According to ML-r2SCAN+rVV10, a-Mg37.5B10O52.5 (remark: a learned potential made the glass) has a formation energy of -2.84 eV atom⁻¹.
According to ML-r2SCAN, Ga2SrO4 (Pnma) has a κ_L (avg., isotopically pure, 300 K, r2SCAN-BTE) of 6.6 W m⁻¹ K⁻¹.
At the ML model of a dielectric-dependent hybrid+SOC level, the junction between SrZr0.25Hf0.75O3 and Sr0.5Pb0.5ZrO3, (001) orientation, at the in-plane lattice constant of SrHf0.25Ti0.75O3 (remark: this method failed a lab check) shows a valence-band edge of SrZr0.25Hf0.75O3 above that of Sr0.5Pb0.5ZrO3 of -1.38 eV.
According to ML-r2SCAN+rVV10, Al (111) on top of zircon-structured YVO4 (110) (remark: this method failed a lab check) has an interface separation energy of 0.88 J/m2.
According to ML-r2SCAN, the (10-3) surface of C11H9N3O2S (P21) has a surface energy per unit area of 0.07 J/m2.
At the ML-r2SCAN level, the (111) surface of ZrGa (Cmcm) shows a surface energy per unit area of 1.72 J/m2.
At the ML-r2SCAN level, a-Ta22.5Sr5Ti3.8O68.8 (remark: a learned potential made the glass) shows a DC dielectric constant of 18.8.
At the ML-HSE06 level, a (100) slab of Ba4Ge3O10 (I4/mmm) (from the bulk band edges) shows an IP of 5.49 eV.
According to ML-r2SCAN+U, Ca3Cr2Fe3O18 (Pma2) (remark: without LO-TO splitting) has a top zone-centre optical mode of 1052 1/cm.
According to ML-r2SCAN, a-CuP3 (remark: a learned potential made the glass) has a formation energy of 0.06 eV atom⁻¹.
At the ML-r2SCAN with HSE06's shift level, amorphous magnesium-tellurium-selenium-sulfur (35 at.% Mg, 29 at.% Te, 18 at.% Se and 18 at.% S) (remark: a learned potential made the glass; this method failed a lab check) shows an estimated Tauc gap energy E_T of 1.70 eV.
According to ML-r2SCAN+rVV10, wurtzite-derived Mg2PN3 (100) deposited on monoclinic Ta2O5 (100) (remark: this method failed a lab check) has a work of separation per unit area of 2.13 J/m2.
At the ML-r2SCAN with hybrid band edges level, a-Al0.6Ho0.4O1.5/Si (remark: a learned potential made the glass; this method failed a lab check; 4f levels left out) shows a CBO (Al0.6Ho0.4O1.5 minus Si) of 1.67 eV.
According to ML-HSE06, Mg2SbBi (P212121) has an estimated bandgap energy of 0.80 eV.
At the ML-r2SCAN level, Pt3Lu in contact with a-Al2O3 (remark: a learned potential made the glass; this method failed a lab check) shows an effective workfunction Φ_eff of 4.68 eV.
At the ML-HSE06 level, amorphous Si65Sc35 oxide (remark: a learned potential made the glass) shows an estimated band gap including tail states of 5.61 eV.
At the ML-r2SCAN level, Fe4ScAs12 (P6_3/mcm) shows a Drude plasma frequency of 1.41 eV.
At the ML-PBEsol level, TcMnP2 (Pmmn) shows an estimated bandgap energy of 0.00 eV.
According to ML-r2SCAN, SrMgAl2Ti2N6 (P1) has a m_e* of 2.01 m₀.
At the ML-r2SCAN level, MnLaBaS4 (Cmcm) shows a Drude plasma frequency of 1.57 eV.
At the ML-r2SCAN+rVV10 level, CuSi (Fm-3m) shows a Drude plasma frequency of 9.51 eV.
According to ML-r2SCAN, a (102) slab of AuAsTe4 (C2/m) has a meta-GGA (r2SCAN) adsorption energy for *O of 1.44 eV.
According to ML-r2SCAN on a learned potential's paths, vacancy-mediated calcium self-diffusion in Ca2Si7O16 (P-4b2) (ion charge: 2, path: the easiest) has a diffusion energy barrier of 1.77 eV.
According to ML-HSE06, NpRb5O5 (C2/m) has an estimated bandgap energy of 2.18 eV.
At the ML-r2SCAN level, an amorphous SiO2/HfO2 stack with an oxide layer whose cations are 50% cerium and 50% yttrium at a combined areal density of 10.9×10¹⁴ cm⁻² (remark: a learned potential made the glass; this method failed a lab check; the HfO2 is largely crystalline) shows a threshold voltage shift of -0.450 V.
At the ML-r2SCAN+rVV10 level, amorphous arsenic-antimony-tellurium (4 at.% As, 26 at.% Sb and 70 at.% Te) (remark: a learned potential made the glass) shows a formation energy of 0.04 eV atom⁻¹.
At the ML-r2SCAN+rVV10 level, BaSe3 (P4_2/mcm) shows an estimated bandgap energy of 1.17 eV.
At the ML-r2SCAN+rVV10 level, NiAl (110) on top of orthorhombic perovskite-structured NaTaO3 (001) (remark: this method failed a lab check) shows an interface separation energy of 1.01 J/m2.
At the ML-HSE06+SOC level, the junction between In0.3125Al0.6875As and In0.4375Al0.5625As, (001) orientation, at the in-plane lattice constant of InAs0.9375P0.0625 (remark: this method failed a lab check) shows a conduction-band edge of In0.4375Al0.5625As above that of In0.3125Al0.6875As of -0.16 eV.
According to ML-r2SCAN+rVV10, K2LaSbTe4 (P2/m) has an estimated bandgap energy of 1.50 eV.
According to ML-r2SCAN, a (10-1) slab of Bi8Rh5 (P-1) has a vacuum work function of 4.04 eV.
At the ML-HSE06 level, NiFe3LaCa4B4O17 (P-1) (remark: without LO-TO splitting) shows a top zone-centre optical mode of 1257 1/cm.